Machine-learning estimates, not calculations

Formula & Method & Remark & Work of separation [J/m²] \\
\hline
Sr(111) coating on Ta3N5(011) (pseudobrookite structure) & ML-predicted r²SCAN+rVV10 & this method failed its lab check & 2.11 \\
orthorhombic PdSi(101)/fcc Pd(100) interface & ML-predicted r²SCAN+rVV10 & - & 3.68 \\
rock-salt HgPo(100)/cubic BaTe(100) interface & ML-predicted r²SCAN+rVV10 & this method failed a lab check: work of separation & 0.56 \\
α-Al(110)/hexagonal Hf(10-11) interface & ML-predicted r²SCAN+rVV10 & - & 3.37 \\
cubic ScPt3(110)/tetragonal PrOCl(001) interface & ML-predicted r²SCAN+rVV10 & this method failed a lab check: work of separation & 0.9 \\
antiperovskite Sr3BiN(110)/sillenite Bi12GeO20(110) interface & ML-predicted r²SCAN+rVV10 & - & 1.78 \\
trirutile ZnSb2O6(100)/tetragonal SnF4(001) interface & ML-predicted r²SCAN+rVV10 & - & 0.22 \\
bcc Mo(100)/hexagonal Pt2Ge(10-11) interface & ML-predicted r²SCAN+rVV10 & - & 4.45 \\
β-TeO3(0001)/rhombohedral InF3(11-20) interface & ML-predicted r²SCAN+rVV10 & - & 1.23 \\
Cmmm BiTi8O7(010) on Pm-3m NbO(100) & ML-predicted r²SCAN+rVV10 & - & 2.84 \\
hexagonal Zr5Si3(0001)/hexagonal Ti2AlC(0001) interface & ML-predicted r²SCAN+rVV10 & - & 4.03 \\
MAX-phase Ti2GaN(0001)/antifluorite Rh2P(111) interface & ML-predicted r²SCAN+rVV10 & - & 4.55 \\
L12 NbIr3(100)/fcc Pd(111) interface & ML-predicted r²SCAN+rVV10 & - & 5.35 \\
rhombohedral Ti5Al2C3(0001)/orthorhombic PtF4(100) interface & ML-predicted r²SCAN+rVV10 & this method failed a lab check: work of separation & 6.26 \\
hexagonal AlN(10-10)/rhombohedral RbHoS2(0001) interface & ML-predicted r²SCAN+rVV10 & - & 0.28 \\
Li(110) on RuB2(110) (ruthenium diboride structure) & ML-predicted r²SCAN+rVV10 & this method has passed no lab check, and failed one on pairs that react & 2.72 \\